Machine-learning estimates, not calculations

cubic diamond (C), aluminum replacing a carbon atom paired with iron substituting for carbon / ML-HSE06 / binding energy of the complex formed via Al_C(-1) + Fe_C(-1) → Al_C–Fe_C(-2): -1.36 eV
baddeleyite-type HfO2, F at an O site beside Be on the Hf site / ML-estimated HSE06 / charge-conserving binding energy for Be_Hf(-2) + F_O(+1) → Be_Hf–F_O(-1): 1.17 eV
2H-MoS2, 1NN complex of a single O interstitial with the Ni interstitial / ML-estimated HSE06 / binding energy (positive if they attract) (between neutral defects): 0.18 eV
4H-SiC, nearest-neighbor pair of interstitial copper and an indium atom occupying a carbon site / ML-estimated HSE06 / binding energy for E_F pinned at the valence band's top: -0.17 eV
wurtzite AlN, Ag_Al-Cr_i complex / ML-HSE06 / pair binding energy at total charge +1: 2.32 eV
wurtzite BeO (P63mc), first-neighbour pair formed by the Sc-on-Be substitution and an empty Be lattice site / ML-estimated HSE06 / binding energy of the complex formed via Sc_Be(+1) + v_Be(-1) → Sc_Be–v_Be(0): 1.41 eV
monoclinic ZrO2 (P21/c), germanium in place of one zirconium atom beside substitutional beryllium on the zirconium sublattice / ML-HSE06 / neutral-state association energy: 0.79 eV
cubic Y2O3 (Ia-3), Ta substituting for Y directly beside one Cl atom in place of a host O atom / ML-estimated HSE06 / defect-pair binding energy for Cl_O(+1) + Ta_Y(+1) → Cl_O–Ta_Y(+2): 0.19 eV
beta-Ga2O3, Sc at a Ga site beside substitutional N on the O sublattice / estimated HSE06 / binding energy (positive if they attract) (N_O(0) + Sc_Ga(0) → N_O–Sc_Ga(0)): -0.35 eV
anatase (TiO2), nearest-neighbor pair of Zn substituting for Ti and As replacing a Ti atom / surrogate HSE06 / binding energy, neutral complex from neutral partners: 2.67 eV
MgO (Fm-3m), N at an interstitial site with Hf occupying one Mg site as its nearest neighbour / ML-estimated HSE06 / reaction energy gain for Hf_Mg(+1) + N_i(-1) → Hf_Mg–N_i(0): 1.32 eV
CaF2 (Fm-3m), substitutional tungsten on the calcium sublattice beside a tin atom occupying a calcium site / ML-predicted HSE06 / binding energy (positive if they attract) (Sn_Ca(-1) + W_Ca(-1) → Sn_Ca–W_Ca(-2)): 1.33 eV
α-quartz SiO2 (P3221), 1NN complex of an interstitial Na atom with the Cu_i defect / ML-estimated HSE06 / binding energy (positive if they attract) (Fermi level at the conduction band's bottom): -0.01 eV
c-In2O3, Si substituting for In and B on the In sublattice side by side / estimated HSE06 / binding energy when E_F lies at the conduction band's bottom: 0.52 eV
Hf0.5Zr0.5O2 in hafnia's polar orthorhombic form, with Hf and Zr in alternate (001) planes, one S atom in place of a host O atom adjacent to Mg substituting for Hf / surrogate HSE06 / pair binding energy for a Fermi level at the conduction band's bottom: 0.46 eV
α-SnO (P4/nmm), complex of substitutional Fe on the Sn sublattice and a vacant Sn site / ML-estimated HSE06 / energy lowering upon pairing, Fe_Sn(+1) + v_Sn(-2) → Fe_Sn–v_Sn(-1): 0.6 eV
h-BN, complex of substitutional Sb on the B sublattice and interstitial Ni / ML-HSE06 / association energy for Sb_B(-1) + Ni_i(0) → Sb_B–Ni_i(-1): 1.86 eV
fluorite CeO2, Fe-on-Ce substitution paired with the H interstitial at nearest-neighbour distance / ML-estimated HSE06 / defect-pair binding energy for Fe_Ce(+1) + H_i(+1) → Fe_Ce–H_i(+2): 0.35 eV
zircon, ZrSiO4, complex of one Hf atom in place of a host Si atom and N substituting for O at nearest-neighbour separation / surrogate HSE06 / stabilization energy of the pair in Hf_Si(0) + N_O(+1) → Hf_Si–N_O(+1): 0.37 eV
InGaZnO4 (P2/m), Si on the O sublattice adjacent to substitutional Hf on the In site, an ordered alloy / ML-predicted HSE06 / energy gain upon Hf_In(+1) + Si_O(-2) → Hf_In–Si_O(-1): 0.83 eV
zinc-blende GaAs, Al substituting for Ga next to In substituting for Ga / ML-HSE06 / stabilization energy of the pair in Al_Ga(0) + In_Ga(0) → Al_Ga–In_Ga(0): -0.01 eV
rutile SnO2 (P42/mnm), complex of Nb at a Sn site and interstitial Fe / ML-estimated HSE06 / association energy for Nb_Sn(+1) + Fe_i(+1) → Nb_Sn–Fe_i(+2): -0.26 eV
diamond-cubic Ge, substitutional As on the Ge sublattice paired with a Li interstitial / ML-HSE06 / binding energy (positive if they attract) (As_Ge(+1) + Li_i(+1) + 2 e⁻ → As_Ge–Li_i(0)): 0.05 eV
zinc-blende SiGe (F-43m), nearest-neighbor pair of a Li_i interstitial and a V_Ge vacancy, an ordered alloy / surrogate HSE06 / binding energy, neutral complex from neutral partners: 1.61 eV
ZnTe (F-43m), nearest-neighbour pair of a single C atom replacing Zn and Se substituting for Te / ML-HSE06 / E_B (neutral): 0.41 eV
rutile GeO2 (P42/mnm), substitutional Na on the Ge sublattice paired with Te replacing an O atom / ML-HSE06 / fixed-charge binding energy for Na_Ge(-3) + Te_O(0) → Na_Ge–Te_O(-3): 0.81 eV
zinc-blende GaP, scandium substituting for gallium next to a vacancy on the phosphorus site / ML-HSE06 / binding energy associated with Sc_Ga(0) + v_P(-2) → Sc_Ga–v_P(-2): 0.9 eV
tungstenite (WS2) (P63/mmc), substitutional Se on the S site paired with the Ca-on-W substitution at nearest-neighbour distance / ML-predicted HSE06 / binding energy associated with Ca_W(-2) + Se_S(0) → Ca_W–Se_S(-2): -0.07 eV
wurtzite GaN (P63mc), S on N's site next to interstitial vanadium (V, which isn't a vacancy) / estimated DFT-HSE06 / binding energy (positive if they attract) (S_N(+1) + vanadium_i(+1) → S_N–vanadium_i(+2)): -0.5 eV
HfSiO4 (I41/amd), interstitial Cl paired with an extra Cu atom between lattice sites at nearest-neighbour distance / ML-estimated HSE06 / pair binding energy (Cl_i(0) + Cu_i(+1) → Cl_i–Cu_i(+1)): 0.64 eV
zinc-blende InP, Si in place of one In atom paired with Te at a P site / ML-HSE06 / reaction energy gain for Si_In(+1) + Te_P(+1) → Si_In–Te_P(+2): -0.44 eV
wurtzite ZnO, Ta_Zn-Co_i complex / ML-estimated HSE06 / reaction energy gain for Ta_Zn(+3) + Co_i(+1) → Ta_Zn–Co_i(+4): -1.55 eV